According to ML-DFT-r2SCAN, AlAuNiRu [Pmmm] has a predicted band-gap energy (incl. SOC) of 0.0 eV.
At the ML-DFT-r2SCAN level, Sr3Pt3Si [C2/m] shows a predicted band-gap energy (incl. SOC) of 0.0 eV.
At the ML-r2SCAN+rVV10 level, C$_5$I$_2$Li$_4$N$_5$ [P2$_1$] shows a predicted band-gap energy (incl. SOC) of 1.3 eV.
At the ML-DFT-HSE06 level, Ca$_2$Ge$_2$OSc$_2$ [P6$_3$/mmc] shows a predicted band-gap energy (incl. SOC) of 0.0 eV.
At the ML-DFT-r2SCAN level, CdLi$_2$O$_6$Pd$_2$ [C2/m] shows a predicted band-gap energy (incl. SOC) of 1.5 eV.
According to ML-r2SCAN+U, MgP$_3$S$_{12}$SnTi [R3c] has a predicted band-gap energy (incl. SOC) of 0.6 eV.
At the ML-DFT-r2SCAN level, IrRu$_2$Sn$_3$Y$_3$ [P-62m] shows a predicted band-gap energy (incl. SOC) of 0.0 eV.
According to ML-DFT-HSE06, AgZn4Sb3O12 [R3] has a predicted band-gap energy (incl. SOC) of 2.0 eV.
According to ML-DFT-HSE06, Cs$_4$H$_6$Nd$_3$Pt$_4$Sb$_3$ [C2/m] (remark: 4f levels left out) has a predicted band-gap energy (incl. SOC) of 0.8 eV.
According to ML-DFT-r2SCAN, La$_2$PtSn [Cmcm] has a predicted band-gap energy (incl. SOC) of 0.0 eV.
According to ML-DFT-r2SCAN, Cr$_5$NbS$_{12}$Zr [P4mm] has a predicted band-gap energy (incl. SOC) of 0.0 eV.
At the ML-r2SCAN+rVV10 level, Sr2CuRhAs2 [P-6m2] shows a predicted band-gap energy (incl. SOC) of 0.0 eV.